Surrogate-model predictions

the La(001)/Hf-terminated SrHfO$_{3}$(010) (orthorhombic perovskite structure) interface was studied in estimated r2SCAN+rVV10 (remark: this method failed a lab check: a work of adhesion's change between two substrates), where its W$_{sep}$ equals 1.6 J/m^2.
Within estimated r2SCAN+rVV10, Pm-3m Ni3Si(110) on Pnma NiSi(001) is found to have a W$_{sep}$ of 5.4 J/m^2.
Within estimated r2SCAN+rVV10, Fm-3m NdSe(100) on Fm-3m Th(100) is found to have a W$_{sep}$ of 1.3 J/m^2.
Within estimated r2SCAN+rVV10, MnPd(001) with a ThRh$_{3}$(100) overlayer is found to have a W$_{sep}$ of 5.7 J/m^2.
Within estimated r2SCAN+rVV10, SnO$_{2}$(100) with a RuGe(100) overlayer is found to have a W$_{sep}$ of 1.5 J/m^2.
HoTl(110) with a LaCuO$_{3}$(01$\bar{1}$2) overlayer was studied in estimated r2SCAN+rVV10, where its W$_{sep}$ equals 5.7 J/m^2.
Within estimated r2SCAN+rVV10, Cu$_{3}$PSe$_{4}$(010) with a Cd(10$\bar{1}$1) overlayer (remark: this method failed a lab check: work of separation) is found to have a W$_{sep}$ of 0.8 J/m^2.
Within estimated r2SCAN+rVV10, AgCu$_{2}$PS$_{4}$(110) with an Ag$_{3}$Sn(001) overlayer (remark: this method failed a lab check: work of separation) is found to have a W$_{sep}$ of 0.6 J/m^2.
the Al(111)/LaScO$_{3}$(001) (orthorhombic perovskite structure) interface was studied in estimated r2SCAN+rVV10 (remark: this method failed a lab check: a work of adhesion's change between two substrates), where its W$_{sep}$ equals 1.3 J/m^2.
Within estimated r2SCAN+rVV10, I41md TaAs(103) on R-3c GaBO3(10-11) (remark: this method failed a lab check: work of separation) is found to have a W$_{sep}$ of 0.7 J/m^2.
ZrSiO$_{4}$(100) with a ZrGeO$_{4}$(112) overlayer was studied in estimated r2SCAN+rVV10, where its W$_{sep}$ equals 1.8 J/m^2.
LaCuOSe(102) with a MnGa(001) overlayer was studied in estimated r2SCAN+rVV10 (remark: this method failed a lab check: work of separation), where its W$_{sep}$ equals 1.7 J/m^2.
Within estimated r2SCAN+rVV10, C2/m TaSb2(10-1) on Im-3m Fe(110) is found to have a W$_{sep}$ of 2.5 J/m^2.
Pt$_{2}$Si$_{3}$(0001) with a NbSe$_{2}$(0001) overlayer was studied in estimated r2SCAN+rVV10, where its W$_{sep}$ equals 1.3 J/m^2.
LaGaO$_{3}$(100) with a cubic GaN(110) overlayer was studied in estimated r2SCAN+rVV10, where its W$_{sep}$ equals 2.4 J/m^2.
Within estimated r2SCAN+rVV10, ZnAs(100) with a HfMo$_{2}$(100) overlayer (remark: this method failed a lab check: work of separation) is found to have a W$_{sep}$ of 3.5 J/m^2.